# Output of a DFT surrogate (not simulated directly)

[ML-r²SCAN+rVV10] (014)-oriented TlBaAsS4 surface (No. 11): ionization potential = 5.43 eV
[ML-DFT (r2SCAN)] (110)-oriented InBi3O6 surface (No. 206): ionization potential = 5.10 eV
[ML-r²SCAN+U] (331)-oriented Ba2LaOsO6 surface (No. 225): ionization potential = 2.99 eV
[ML-DFT (r2SCAN)] Rb2GeF6 (Fm-3m), (110) surface: ionization potential = 9.04 eV